ML-r2SCAN predicts that intermetallic Sc5GaCu4 (space group P4/mmm) has an elastic constant (C44) of 58 GPa.